Rough figures, taken from calculations and perturbed at random

Within approximate HSE06, the Ca_Hf-Lu_Hf complex in monoclinic HfO2 (P21/c) (remark: the host may rearrange around Ca_Hf–Lu_Hf(0); the host may rearrange around Ca_Hf(0)) is found to have a binding energy with pair and constituents neutral of 0.67 eV.